crystal & symmetry & method & C33 [GPa] \\
\hline
Mg$_2$NiGe & P6$_3$/mmc, hexagonal & ML-r²SCAN & 122 \\
ordered YCa$_{0.5}$Ba$_{1.5}$ & P4/mmm, tetragonal & ML-r²SCAN & 22 \\